V3Co2Cu2 (R-3m, #166); ML-DFT (r2SCAN); shear modulus μ: 71 GPa
Ac2La3In25Ge10 (Immm, #71); ML-DFT (r2SCAN); intrinsic resistivity at 300 K: 68 uOhm cm
Ba4AgI3 (Pm-3m, #221); ML-r2SCAN+rVV10; K0: 22.6 GPa
ScAlSnO4 (Cmmm, #65), neutral aluminum vacancy, aluminum-rich environment; ML-DFT (r2SCAN); formation energy E_f: 8.47 eV